ML estimates for known or invented materials:

[ML-r²SCAN] cubic SnZr (P213): plasma frequency = 3.23 eV
[ML-r²SCAN] orthorhombic Al2Zn2Zr (Cmcm): plasma frequency = 4.29 eV
[ML-r²SCAN] orthorhombic Ag5Pd2Zn (Pbam): plasma frequency = 6.18 eV
[ML-r²SCAN] orthorhombic AgAu2Ca2 (Immm): plasma frequency = 5.07 eV
[ML-r²SCAN] SrFeAsO (I-4m2): plasma frequency = 1.28 eV
[ML-r²SCAN] tetragonal In2La3Zn (P4/mmm): plasma frequency = 3.10 eV
[ML-r²SCAN] hexagonal Ru6Sr2Y (P6/mmm): plasma frequency = 3.93 eV
[ML-r²SCAN] orthorhombic AlB2MoW (Cmcm): plasma frequency = 4.48 eV
[ML-r²SCAN] orthorhombic Ca3Ir2Sn3 (Cmcm): plasma frequency = 3.22 eV
[ML-r2SCAN+rVV10] trigonal PrSb2SnTe4 (P-31m): plasma frequency = 2.61 eV
[ML-r²SCAN] orthorhombic Al3HfIr2NiSc2 (Amm2): plasma frequency = 3.61 eV
[ML-r²SCAN] orthorhombic ordered Ba0.5Sr0.5Au5 (Pmmm): plasma frequency = 5.15 eV
[ML-r²SCAN] tetragonal MgNiPt2Sr (P4/nmm): plasma frequency = 3.19 eV
[ML-r²SCAN] cubic K2O6UW (Fm-3m): plasma frequency = 2.47 eV
[ML-r²SCAN] orthorhombic RuY3Zn2 (C2221): plasma frequency = 2.99 eV
[ML-r²SCAN] orthorhombic MgTaZr2 (Cmmm): plasma frequency = 4.21 eV